At the ML-r2SCAN+rVV10 level, KMgF3 (110) deposited on tetragonal MoO2 (100), lattice match 2 (remark: this method failed a lab check) shows an ideal work of separation of 1.18 J/m^2.
At the ML-r2SCAN+rVV10 level, In (110) deposited on LaSeF (0001) (remark: this method failed a lab check) shows an ideal work of separation of 0.58 J/m^2.
At the ML-r2SCAN+rVV10 level, Bi2Se3 (0001) deposited on RbN3 (001) (remark: this method failed a lab check) shows an ideal work of separation of 0.20 J/m^2.
According to ML-r2SCAN+rVV10, AlN (11-20) deposited on PtTe (0001) (remark: this method failed a lab check) has an ideal work of separation of 0.58 J/m^2.
At the ML-r2SCAN+rVV10 level, P-3m1 HfSe2(0001) on Pm-3m LaAlO3(110) (remark: this method failed a lab check) shows an ideal work of separation of 0.36 J/m^2.
According to ML-r2SCAN+rVV10, LuS (100) deposited on rhombohedral Ga2O3 (01-12) (remark: this method failed a lab check) has an ideal work of separation of 2.34 J/m^2.
At the ML-r2SCAN+rVV10 level, P63/mmc Hf(10-10) on Fm-3m LiCl(100) (remark: this method failed a lab check) shows an ideal work of separation of 0.66 J/m^2.
At the ML-r2SCAN+rVV10 level, As2Se3 (010) deposited on hexagonal MoS2 (0001) (remark: this method failed a lab check) shows an ideal work of separation of 0.26 J/m^2.
According to ML-r2SCAN+rVV10, I41/amd Sn(110) on Fd-3m NdMg2(110), fit 3 (remark: this method failed a lab check) has an ideal work of separation of 2.19 J/m^2.
At the ML-r2SCAN+rVV10 level, SnS2 (0001) deposited on RuSb2 (010) (remark: this method failed a lab check) shows an ideal work of separation of 0.30 J/m^2.
At the ML-r2SCAN+rVV10 level, ZnO (0001)A deposited on Bi2TeO6 (010), lattice match 2 (remark: this method failed a lab check) shows an ideal work of separation of 2.03 J/m^2.
According to ML-r2SCAN+rVV10, TiW (111) [bcc (111)] deposited on Sr4P2O (001) (remark: this method failed a lab check) has an ideal work of separation of 1.89 J/m^2.
According to ML-r2SCAN+rVV10, MgPSe3 (0001) deposited on CaCN2 (01-12) (remark: this method failed a lab check) has an ideal work of separation of 0.27 J/m^2.
At the ML-r2SCAN+rVV10 level, Sc3InN (100) deposited on SrTiO3 (100) (remark: this method failed a lab check) shows an ideal work of separation of 2.97 J/m^2.
According to ML-r2SCAN+rVV10, Pm-3m RbCaF3(100) on Immm Ti3B4(001) (remark: this method failed a lab check) has an ideal work of separation of 1.17 J/m^2.
According to ML-r2SCAN+rVV10, LuTaO4 (010) deposited on Sb2Te3 (0001) (remark: this method failed a lab check) has an ideal work of separation of 0.29 J/m^2.
At the ML-r2SCAN+rVV10 level, NaBr (110) deposited on Ru (0001) (remark: this method failed a lab check) shows an ideal work of separation of 0.85 J/m^2.
According to ML-r2SCAN+rVV10, HoTe (100) deposited on WS2 (0001) (remark: this method failed a lab check) has an ideal work of separation of 0.50 J/m^2.
According to ML-r2SCAN+rVV10, TaN (11-20) (P-6m2) deposited on ThRh3 (111) (remark: this method failed a lab check) has an ideal work of separation of 4.17 J/m^2.
According to ML-r2SCAN+rVV10, PdHg (101) deposited on InTaO4 (110) (remark: this method failed a lab check) has an ideal work of separation of 0.91 J/m^2.
At the ML-r2SCAN+rVV10 level, TiSe2 (0001) deposited on Ti4O5 (001) (remark: this method failed a lab check) shows an ideal work of separation of 1.52 J/m^2.
According to ML-r2SCAN+rVV10, AlSb (111)B deposited on B (10-11) (remark: this method failed a lab check) has an ideal work of separation of 2.40 J/m^2.
According to ML-r2SCAN+rVV10, Ag (100) deposited on KTaO3 (100) (remark: this method failed a lab check) has an ideal work of separation of 0.41 J/m^2.
At the ML-r2SCAN+rVV10 level, SrBi2O4 (100) deposited on LiBr (100) (remark: this method failed a lab check) shows an ideal work of separation of 0.28 J/m^2.